Machine-learning estimates, not calculations

When MgCN2 (01-12) (R-3m) on top of BaMg2Bi2 (10-11) (P-3m1) is calculated with ML-estimated r2SCAN+rVV10, the work of separation per unit area is 0.51 J m-2.
When Tl (0001) (P6_3/mmc) on top of Mg (0001) (P6_3/mmc) is calculated with ML-estimated r2SCAN+rVV10, the work of separation per unit area is 1.06 J m-2.
When an AgMg (110) coating on YSi (111) is calculated with ML-estimated r2SCAN+rVV10 (remark: this method has passed no lab check, and failed one on pairs that react), the interface separation energy is 1.63 J m-2.
We ran ML-estimated r2SCAN+rVV10 on LaMg2 (100) (Fd-3m) on top of TiPtGe (100) (F-43m) (remark: this method failed a lab check: work of separation) and found that its work of separation per unit area is 2.78 J m-2.
We ran ML-estimated r2SCAN+rVV10 on LaOBr (001) (P4/nmm) on top of InOF (101) (Fddd) and found that its work of separation per unit area is 0.47 J m-2.
We ran ML-estimated r2SCAN+rVV10 on an Al (111) coating on TaN-terminated tungsten carbide-structured TaN (10−11) (remark: this method has passed no lab check, and failed one on pairs that react) and found that its interface separation energy is 2.92 J m-2.
When Ta2Ni (101) (I4/mcm) on top of TaB2 (10-12) (P6/mmm) is calculated with ML-estimated r2SCAN+rVV10, the work of separation per unit area is 4.84 J m-2.
We ran ML-estimated r2SCAN+rVV10 on PtGe (001) (Pnma) on top of LiGa (111) (Fd-3m) and found that its work of separation per unit area is 1.66 J m-2.
We ran ML-estimated r2SCAN+rVV10 on MoO2 (10-1) (P2_1/c) on top of Hf3Ge2 (110) (P4/mbm) and found that its work of separation per unit area is 3.86 J m-2.
We ran ML-estimated r2SCAN+rVV10 on Fm-3m Ir2P(111) on Pmn21 Cu2HgSiSe4(010) (remark: this method failed a lab check: work of separation) and found that its work of separation per unit area is 1.58 J m-2.
When LuPd (111) (Pm-3m) on top of Mo2N (001) (I4_1/amd) is calculated with ML-estimated r2SCAN+rVV10, the work of separation per unit area is 2.98 J m-2.
We ran ML-estimated r2SCAN+rVV10 on Zn2SnO4 (010) (Imma) [spinel (110)] on top of ZnSe2 (110) (Pa-3) and found that its work of separation per unit area is 0.98 J m-2.